Estimated by a model fitted to DFT

ML-estimated r2SCAN+rVV10 gives Pm-3m HoHg(111) on R-3c CaCO3(0001) (remark: this method failed a lab check: work of separation) a work of separation of 1.48 J/m².

ML-estimated r2SCAN+rVV10 predicts that Pnma CaSnO3(010) on Pnma LaScO3(100) has a work of separation of 1.46 J/m².

ML-estimated r2SCAN+rVV10 predicts that magnesium aluminate (100) on top of barium orthovanadate (01-15) has a work of separation of 1.6 J/m².

ML-estimated r2SCAN+rVV10 predicts that yttrium tetraboride (001) on top of bcc tungsten(100) has a work of separation of 5.98 J/m².

ML-estimated r2SCAN+rVV10 gives tantalum disilicide (10-11) on top of CoGa(111) a work of separation of 4.39 J/m².

ML-estimated r2SCAN+rVV10 predicts that LaRh2(110) on top of dititanium nitride (110) has a work of separation of 4.23 J/m².

ML-estimated r2SCAN+rVV10 gives vanadium(111) on top of BaAg5(0001) a work of separation of 2.69 J/m².

ML-estimated r2SCAN+rVV10 gives Cu3Au(111) on top of TbZn(100) a work of separation of 3.05 J/m².

ML-estimated r2SCAN+rVV10 gives palladium monosilicide (101) on top of AlB2-type yttrium disilicide (11-20) a work of separation of 2 J/m².

ML-estimated r2SCAN+rVV10 predicts that lead selenide (110) on top of potassium lanthanum sulfide (10-14) has a work of separation of 0.53 J/m².

ML-estimated r2SCAN+rVV10 predicts that Pbcm TlF(100) on I41/a CaMoO4(001) has a work of separation of 0.38 J/m².

ML-estimated r2SCAN+rVV10 predicts that scandium monosulfide (100) on top of tantalum nitride (10-11) [P-62m] has a work of separation of 1.9 J/m².

ML-estimated r2SCAN+rVV10 gives Fm-3m NbC(100) on Pm-3m HfIr3(100) a work of separation of 3.81 J/m².

ML-estimated r2SCAN+rVV10 gives NaHoS2(0001) on top of tetragonal barium titanate (100) a work of separation of 0.88 J/m².

ML-estimated r2SCAN+rVV10 predicts that P63/mmc Tm(10-10) on I41/amd Mo2N(100) has a work of separation of 3.37 J/m².

ML-estimated r2SCAN+rVV10 predicts that barium zirconate (100) on top of Ca4Sb2O(001) has a work of separation of 0.89 J/m².

ML-estimated r2SCAN+rVV10 gives lanthanum bismuthide (100) on top of ZrRh3(111) a work of separation of 2.47 J/m².

ML-estimated r2SCAN+rVV10 predicts that P63/mmc V2AlC(0001) on R-3m Bi2Te2S(0001) (remark: this method failed a lab check: work of separation) has a work of separation of 1.73 J/m².

ML-estimated r2SCAN+rVV10 predicts that VRh3(110) on top of rhombohedral lanthanum aluminate (11-20) (remark: this method failed a lab check: work of separation) has a work of separation of 2.17 J/m².

ML-estimated r2SCAN+rVV10 predicts that Nb4AlC3(0001) on top of pentamolybdenum trisilicide (101) has a work of separation of 4.42 J/m².

ML-estimated r2SCAN+rVV10 gives Pnma NiSi(111) on I4/mmm SrGa4(112) a work of separation of 2.26 J/m².

ML-estimated r2SCAN+rVV10 gives Cu3Al(100) on top of aluminum(110) a work of separation of 2.37 J/m².

ML-estimated r2SCAN+rVV10 gives CuAu3(111) on top of calcium orthostannate (010) (remark: this method failed a lab check: work of separation) a work of separation of 1.19 J/m².

ML-estimated r2SCAN+rVV10 gives Fm-3m Co2MnSi(111) on R-3m SmSI(0001) (remark: this method failed a lab check: work of separation) a work of separation of 0.57 J/m².

ML-estimated r2SCAN+rVV10 predicts that ruthenium aluminide (111) on top of Sb2TeSe2(0001) (remark: this method failed a lab check: work of separation) has a work of separation of 2.52 J/m².

ML-estimated r2SCAN+rVV10 gives zirconium trialuminide (001) on top of yttrium monoselenide (100) a work of separation of 1.93 J/m².

ML-estimated r2SCAN+rVV10 gives cerium(111)/zinc metatitanate (10−14) (ilmenite structure) (remark: this method failed a lab check: a work of adhesion's change between two substrates) a work of separation of 2.46 J/m².

ML-estimated r2SCAN+rVV10 gives PtCoO2(0001) on top of dysprosium(0001) a work of separation of 6.07 J/m².

ML-estimated r2SCAN+rVV10 predicts that YGe3(010) on top of δ-NbN(100) has a work of separation of 1.96 J/m².

ML-estimated r2SCAN+rVV10 predicts that hafnium carbide (100) on top of MgPd(110) has a work of separation of 1.84 J/m².

ML-estimated r2SCAN+rVV10 predicts that CoGa3(100) on top of Cu2SnTe3(010) has a work of separation of 1.27 J/m².

ML-estimated r2SCAN+rVV10 predicts that Sb2Te2Se(0001) on top of tin disulfide (0001) has a work of separation of 0.24 J/m².